Estimates for ideal, clean interfaces

ML-r2SCAN+rVV10 run on film of hexagonal Tb(10-11) on trigonal Ta2C(0001) finished: work of separation = 3.21 J/m²
ML-r2SCAN+rVV10 run on Fm-3m CoSi2(110) on Im-3m Mo(100) finished: work of separation = 4.57 J/m²
ML-r2SCAN+rVV10 run on I4/mcm Mo5Si3(110) on P63mc CuI(11-20) (remark: this method failed a lab check: work of separation) finished: work of separation = 1.51 J/m²
ML-r2SCAN+rVV10 run on film of cubic YZn(100) on cubic KZnF3(100) (remark: this method failed a lab check: work of separation) finished: work of separation = 2.5 J/m²
ML-r2SCAN+rVV10 run on Cmcm YGe3(010) on Pm-3m Ca3PN(110) (remark: this method failed a lab check: work of separation) finished: work of separation = 1.3 J/m²
ML-r2SCAN+rVV10 run on film of tetragonal AlInP2(112) [zincblende (110)] on cubic Li2Te(110) finished: work of separation = 0.47 J/m²
ML-r2SCAN+rVV10 run on film of orthorhombic Pd3B(010) on hexagonal CaP(10-10) (remark: this method failed a lab check: work of separation) finished: work of separation = 2.16 J/m²
ML-r2SCAN+rVV10 run on film of trigonal Co2AlSi2(0001) on hexagonal ScAl3C3(0001) (remark: this method failed a lab check: work of separation) finished: work of separation = 1.86 J/m²
ML-r2SCAN+rVV10 run on film of bcc Cr(110) on tetragonal KAlF4(001) (remark: this method failed a lab check: work of separation) finished: work of separation = 0.11 J/m²
ML-r2SCAN+rVV10 run on P6/mmm TiB2(10-12) on F-43m ScPtSb(100) (remark: this method failed a lab check: work of separation) finished: work of separation = 3.02 J/m²
ML-r2SCAN+rVV10 run on interface between Ce(111) and Ti2N(101) (remark: this method has passed no lab check, and failed one on pairs that react) finished: work of separation = 2.86 J/m²
ML-r2SCAN+rVV10 run on film of hexagonal Ti2GaC(10-10) on MAX-phase Ti2GaN(10-10) finished: work of separation = 4.36 J/m²
ML-r2SCAN+rVV10 run on film of β-Co(111) on monoclinic Pd5B2(201) finished: work of separation = 3.51 J/m²
ML-r2SCAN+rVV10 run on film of cubic BaMoO3(100) on cubic antiperovskite Ca3PN(100) (remark: this method failed a lab check: work of separation) finished: work of separation = 2.51 J/m²
ML-r2SCAN+rVV10 run on P-3m1 SiTe2(10-10) on Pm-3m SrTiO3(110) (remark: this method failed a lab check: work of separation) finished: work of separation = 0.26 J/m²
ML-r2SCAN+rVV10 run on Zr(0001) on CaMoO4(001) (scheelite structure) (remark: this method failed a lab check: a work of adhesion's change between two substrates) finished: work of separation = 2.79 J/m²
ML-r2SCAN+rVV10 run on film of hexagonal GaS(0001) on cubic Cs2GeF6(111) finished: work of separation = 0.17 J/m²
ML-r2SCAN+rVV10 run on film of tetragonal KrF2(112) on orthorhombic Sr2SnS4(010) finished: work of separation = 1.42 J/m²
ML-r2SCAN+rVV10 run on film of orthorhombic PtGe2(110) on face-centered cubic Ac(100) finished: work of separation = 2.63 J/m²
ML-r2SCAN+rVV10 run on film of orthorhombic CuTe(001) on trigonal Co2AlSi2(01-11) finished: work of separation = 0.56 J/m²
ML-r2SCAN+rVV10 run on I41/amd YSi2(101) on P42/mnm SnO2(100) (remark: this method failed a lab check: work of separation) finished: work of separation = 2.68 J/m²
ML-r2SCAN+rVV10 run on film of cubic CoAl(110) on Td-TaIrTe4(001) finished: work of separation = 0.98 J/m²
ML-r2SCAN+rVV10 run on film of body-centered cubic Mo(100) on cubic AuZn(111) finished: work of separation = 3.59 J/m²
ML-r2SCAN+rVV10 run on film of β-Co(110) on tetragonal CuGaSe2(110) (remark: this method failed a lab check: work of separation) finished: work of separation = 1.92 J/m²